{"compound": "Hf₂Al₂Co₄Ge₃Pt", "space_group": "P2₁2₁2₁", "method": "ML-r2SCAN", "remark": "without LO-TO splitting", "highest zone-center phonon [cm⁻¹]": 374}
{"compound": "LaSn₂Al₄Si", "space_group": "P4/nmm", "method": "ML-r2SCAN", "plasma frequency [eV]": 4.94}